These calculated values have been blurred a little, so none is exact

Formula  Symmetry  Case  Method  Result
zircon-type ZrSiO4  -  Fe hopping between interstitial positions, neutral, unpaired electrons: 2  approximate r2SCAN  energy barrier for migration along [0 0 1] 0.69 eV
monoclinic ZrO2  P21/c  Ga on Zr's site next to Ga on Zr's site  approximate HSE06  binding energy (positive means attraction) for Ga_{Zr} (q = 0) + Ga_{Zr} (q = 0) ⇌ (Ga_{Zr}–Ga_{Zr}) (q = 0) 1.62 eV
ordered Hf0.5Zr0.5O2  Pc, monoclinic  Ta-Si pair (Ta_{Hf}–Si_{Hf}), long-range-ordered alloy  approximate HSE06  (1+/1-) defect level above the top of the valence band 4.47 eV
wurtzite ZnO  -  V_{Zn}-mediated Al_{Zn} diffusion, -1 charge state  approximate r2SCAN  E_mig within the (0 0 1) plane 1.8 eV